{"formula": "Ra3MnTi2O9", "sg": "P63mc", "xc": "ML-r2SCAN+U", "hole mass (in the ab plane) [m_e]": 2.43}
{"formula": "FeMoWO4", "sg": "P-4m2, #115", "xc": "ML-r2SCAN meta-GGA", "hole mass (in the ab plane) [m_e]": 2.31}
{"formula": "CsAu(CO3)2", "sg": "R-3", "xc": "ML-r2SCAN meta-GGA", "hole mass (in the ab plane) [m_e]": 4.1}
{"formula": "Ba3Ga2PuO9", "sg": "I4/mmm, #139", "xc": "ML-r2SCAN meta-GGA", "hole mass (in the ab plane) [m_e]": 4.7}
{"formula": "Ba2MnMoO6", "sg": "I4/m, #87", "xc": "ML-r2SCAN+U", "hole mass (in the ab plane) [m_e]": 2.86}
{"formula": "CaInAlF6", "sg": "P312, #149", "xc": "ML-r2SCAN meta-GGA", "hole mass (in the ab plane) [m_e]": 2.30}
{"formula": "(NH4)4HgI6", "sg": "P4/mnc", "xc": "ML-r2SCAN+rVV10", "hole mass (in the ab plane) [m_e]": 2.71}
{"formula": "AuLaO2", "sg": "P63/mmc, #194", "xc": "ML-r2SCAN meta-GGA", "hole mass (in the ab plane) [m_e]": 2.35}
{"formula": "CaPb3Cl8", "sg": "R-3m, #166", "xc": "ML-r2SCAN+U+rVV10", "hole mass (in the ab plane) [m_e]": 1.86}
{"formula": "Na2InCl4F", "sg": "P4/mmm, #123", "xc": "ML-r2SCAN+rVV10", "hole mass (in the ab plane) [m_e]": 1.84}
{"formula": "Zn2TiO4", "sg": "R-3", "xc": "ML-r2SCAN meta-GGA", "hole mass (in the ab plane) [m_e]": 6.4}
{"formula": "CsScF4", "sg": "P4/mmm, #123", "xc": "ML-r2SCAN meta-GGA", "hole mass (in the ab plane) [m_e]": 4.1}